non-crystalline Ge₃₂Se₅₆Te₁₂
functional: ML-r2SCAN+rVV10
remark: a learned potential made the glass
per-atom formation energy: -0.15 eV per atom

Cs9Tl3PtSe9O in P-1, Br on O's site, in the growth that favours it most
functional: ML-r2SCAN with HSE06 band edges
remark: further charges may be stable
defect formation energy E^f for a mid-gap Fermi level: 1.09 eV

crystalline HfTi on amorphous ZrO2 with 7 O/nm² between them
functional: ML-DFT-r2SCAN
remark: a learned potential made the glass; this method failed a lab check
EWF: 3.51 eV

MoNbPd₆ in Pmm2, No. 25
functional: ML-DFT-r2SCAN
plasma frequency ω_p: 3.68 eV